Surrogate-model predictions

crystal  space group  system  functional  remark  result
θ-Al2O3  C2/m  Sr substituting for Al next to an O vacancy  surrogate HSE06  shallow levels aren't counted  E(+2/+1) − E_VBM 0.1 eV
hafnon, HfSiO4  -  As substituting for Hf in the first coordination shell of Si at a site normally held by O  ML-estimated HSE06  shallow levels aren't counted  transition level above valence band (+5/+3) 1.91 eV